ML estimates for materials that may not exist (not simulated directly):

At the ML-DFT-r2SCAN level, Na2HfGeS4 in P2/m shows a hole effective mass of 0.50 m_0.
According to ML-DFT-r2SCAN, TcV2O7 in P-1 has a hole effective mass of 4.1 m_0.